Estimates, from a fitted model

Columns: ML-estimated specific resistance [μΩ cm]; ML-estimated modulus of rigidity [GPa]; ML-estimated volume modulus [GPa]; ML-estimated heat of formation [eV atom⁻¹]; ML-estimated Debye temperature Θ_D [K]
Sc₂Si₃Ni: 57 75 118 -0.83 540
GdHf₃Ni: 100 35.2 85 -0.25 200
Ta3NiSe6: 354 40.0 79 -0.85 230
Pm-3m GaFe3O: 104 90 181 -0.62 450
Tl₀.₉₄Hg₀.₀₆: 31.0 6.4 32.4 0.01 82
VC₀.₁₇₆Al₀.₇₀₄: 83 98 159 -0.37 560
Dy₀.₈Y₀.₂Bi: 37.4 33.5 60 -1.05 190
Eu₂Ge₃Ir: 280 40.9 76 -0.77 230